Machine-learned estimates follow: all values approximate what the named method would give, and none is a calculation or measurement. Some random noise has been added.

For the binding energy (positive if they attract) (between neutral defects) of a defect pair of substitutional palladium and a chromium interstitial in germanium, ML-predicted DFT-HSE06 yields about 2.1 eV.
Entry for a cluster of three In substituted next to a vacancy in diamond-cubic Ge (Fd-3m): ML-predicted DFT-HSE06 total complex binding energy (summed formation energies of the neutral constituents minus that of the neutral cluster) = 3.5 eV.
In the ML-predicted DFT-HSE06 description of the tantalum-chromium pair (Ta_i–Cr_Si) in zinc-blende Si0.5Ge0.5 (F-43m, ordered mixed crystal), the pairing energy for neutral pair from neutral constituents (positive if bound) is 2.99 eV.
In ML-predicted DFT-HSE06, the binding energy (positive if they attract) (between neutral defects) associated with a Hf interstitial complexed with a Sc substitutional in Si is 2.69 eV.
